Within ML-r2SCAN+rVV10 shifted to the HSE06 gap, Li<sub>2</sub>NiSeBr<sub>2</sub> [Cmc2<sub>1</sub>] is found to have an onset of direct absorption at 10 per μm of 3.2 eV.

Within ML-r2SCAN+U+rVV10 shifted to the HSE06 gap, Al<sub>2</sub>VCl<sub>8</sub> [C2/c] is found to have an onset of direct absorption at 10 per μm of 7.1 eV.

Within ML-r2SCAN+U shifted to the HSE06 gap, BaMn(SeO<sub>4</sub>)<sub>2</sub> [C2/m] is found to have an onset of direct absorption at 10 per μm of 6.0 eV.

Within ML-r2SCAN+rVV10 shifted to the HSE06 gap, Al3InSe2S2 [I422] is found to have an onset of direct absorption at 10 per μm of 3.0 eV.

Within ML-r2SCAN+rVV10 shifted to the HSE06 gap, HgZn<sub>2</sub>O<sub>3</sub> [C2/c] is found to have an onset of direct absorption at 10 per μm of 3.2 eV.

Within ML-r2SCAN+U shifted to the HSE06 gap, CaZn<sub>8</sub>Fe<sub>3</sub>(PO<sub>4</sub>)<sub>8</sub> [P-1] is found to have an onset of direct absorption at 10 per μm of 6.8 eV.

Within ML-r2SCAN shifted to the HSE06 gap, SrCaSi [P-42<sub>1</sub>m] is found to have an onset of direct absorption at 10 per μm of 1.6 eV.

Within ML-r2SCAN shifted to the HSE06 gap, Rb<sub>2</sub>KLaF<sub>6</sub> [R3] is found to have an onset of direct absorption at 10 per μm of 9.2 eV.

Sr<sub>2</sub>WO<sub>4</sub> [C2/c] was studied in ML-r2SCAN shifted to the HSE06 gap, where its onset of direct absorption at 10 per μm equals 2.0 eV.

Within ML-r2SCAN+rVV10 shifted to the HSE06 gap, B<sub>2</sub>H<sub>8</sub>Cl<sub>3</sub>MnN [P2<sub>1</sub>/c] is found to have an onset of direct absorption at 10 per μm of 6.8 eV.

Within ML-r2SCAN+U+rVV10 shifted to the HSE06 gap, Zn<sub>2</sub>CoBr<sub>6</sub> [Ibam] is found to have an onset of direct absorption at 10 per μm of 4.6 eV.

Within ML-r2SCAN shifted to the HSE06 gap, Y<sub>2</sub>OsO<sub>5</sub>(OH) [Cm] is found to have an onset of direct absorption at 10 per μm of 2.2 eV.